None of the values below was calculated or measured; each is a machine-learned estimate of what the named method would yield. Some random noise has been added.

The table lists the ML-predicted HSE06 total binding energy (energy released on assembling the neutral cluster from isolated neutral defects) for a vacant site bordered by four Al in substitutional positions in diamond cubic silicon as 4.4 eV.
In the case of a single Pd interstitial at the boundary between Si(001) and a film of NbGe₂ (CrSi2 type) (remark: an idealized interface), the segregation energy per atom (most stable interface position minus a position inside the semiconductor) from ML-predicted r2SCAN is -1.7 eV.
For the complex binding energy for neutral pair from neutral constituents (positive = bound) of a complex of Ag at an interstitial site and a substitutional Cl impurity in germanium, ML-predicted HSE06 yields 1.38 eV.
The ML-predicted r2SCAN segregation energy per dopant atom for the Sn_Si substitutional defect at the junction of TiPt₈ and Si(110) (remark: an idealized interface) is -0.4 eV.
For the relaxed separation work (lower of the values for leaving the impurity on the film or on the substrate) of Cu(111) in contact with YB₆(111) (calcium hexaboride type) across an interface containing N at a dose of 6.9e14 cm^-2 (remark: not checked against measurements), ML-predicted r2SCAN yields 1.2 J m-2.
Applied to a complex of the W interstitial and Si-site Cd in zinc-blende Si0.5Ge0.5 (chemically ordered alloy), ML-predicted HSE06 gives the binding energy (positive if they attract) (between neutral defects) as 1.14 eV.
The ML-predicted r2SCAN data give the segregation energy (best interface site versus semiconductor bulk, negative values favour pile-up) for an interface between Ca (fcc) and Si(001) containing the Sc_i defect (remark: an idealized interface) as -0.6 eV.
Our ML-predicted r2SCAN estimate of the minimum segregation energy (interface minus semiconductor interior, at the most favourable site) for interstitial W at the interface that Si(001) forms with Rh (remark: an idealized interface) is about -2.4 eV.
The binding energy (positive if they attract) (between neutral defects) for Zn_i-H_i in 2H-S2W, according to ML-predicted HSE06, is about 1.2 eV.
Within the ML-predicted r2SCAN approximation, the minimum segregation energy (interface minus semiconductor interior, at the most favourable site) for P substituting for Si at the IrSi/Si(110) interface (remark: an idealized interface) takes the value about -0.82 eV.
The ML-predicted r2SCAN functional places the work of separation (relaxed separated slabs minus the joined interface, per unit area, with the impurity on its preferred side) for an interface holding C at a coverage of 0.78 ML between Sb(0001) and NiGe(011) (MnP type) (remark: not checked against measurements) at 0.4 J m-2.
ML-predicted HSE06 puts the complex binding energy (energy cost of separating the pair) for neutral defects for Br on Ge's site next to interstitial vanadium in diamond-cubic Ge (Fd-3m) at about 2.3 eV.
If ML-predicted r2SCAN is used for CoAl(110) deposited over 7.0e14 S atoms per square centimetre on TiO₂(101) (rutile structure) (remark: not checked against measurements), the resulting interfacial work of separation is 0.1 J m-2.
Entry for an interstitial Zr atom at the Yb (fcc)/SiGe(001) interface (remark: an idealized interface): ML-predicted r2SCAN interface segregation energy (lowest-energy interface site minus semiconductor bulk site) = -1.6 eV.
The ML-predicted r2SCAN+rVV10 result for the relaxed separation energy per unit area of the interface between Cu(111) and Si-ended La₂SiO₅(010) (X1 oxyorthosilicate type) containing 3.2 C atoms per square nanometre (remark: this method failed a lab check: a work of adhesion's change between two substrates) is 0.8 J m-2.
